Estimates, from a fitted model

For each compound: ML-estimated band gap [electron volts]; ML-estimated highest zone-centre phonon frequency [cm^-1]; ML-estimated bulk modulus [GPa]
KNbSe$_2$O$_{6.44}$Zr$_{0.56}$ | 3.52, 866, 36.7
Pb0.05Ca2.95AsBr3 | 2.82, 215, 32.9
KBTe$_2$O$_6$ (Pnma) | 4.07, 1060, 35.0
TiO1.98S0.02 | 3.11, 822, 204
Ba$_{0.75}$Co$_{0.25}$Sb$_2$O$_6$ | 2.45, 809, 105
Sr2HoSbSe6 | 1.31, 225, 47.4
Lu$_{0.4}$Tm$_{0.6}$Br$_3$ | 5.07, 225, 18.4
MnRbO$_3$ | 1.59, 792, 39.8
CsScO2 | 4.90, 636, 68
Ga$_2$ZnSSe$_3$ | 2.75, 331, 48.7
Rb$_2$As$_8$Se$_3$ | 1.51, 285, 17.3
ZrRb$_2$Br$_6$ | 3.41, 232, 13.1
Cd$_5$ZnSe$_6$ | 1.81, 215, 54
AsS$_{0.9}$Te$_{0.1}$ | 1.88, 380, 14.4
PbSeO | 1.39, 518, 55
Al$_{0.85}$Ga$_{0.15}$As$_{0.2}$Sb$_{0.8}$ | 1.43, 358, 60
Ga$_2$Sr$_3$N$_4$ | 2.41, 640, 98
Cs$_{3.8}$K$_{0.2}$IrO$_4$ | 1.14, 681, 28.5
La0.8Y0.2H3 | 2.08, 1589, 68
SrNb2P6O21 | 3.83, 1285, 40.4
InHg$_4$P$_{3.83}$Br$_{2.17}$ | 1.67, 387, 35.2
CoCd$_3$S$_2$I$_4$ | 2.43, 311, 24.2
Zn$_{0.29}$Hg$_{0.71}$Se | 0.45, 213, 55
Mo$_3$MnMgSe$_8$ | 0.80, 358, 62
RhTlO$_2$ | 1.01, 559, 108
Mg0.0183Zn0.5917Mn0.45Fe1.94O4 | 1.61, 665, 173
Ge$_{0.95}$Mn$_{0.05}$O$_2$ | 4.04, 937, 99
Mg$_3$Rb$_2$S$_4$ | 4.33, 392, 32.2
PH12C4I | 5.00, 3319, 8.0
CoRu$_2$O$_6$ (P4$_2$/mnm) | 0.22, 743, 216
Mg$_3$AsO$_4$F$_3$ | 6.50, 922, 95
FeCrPr$_3$AsO$_9$ | 1.62, 769, 152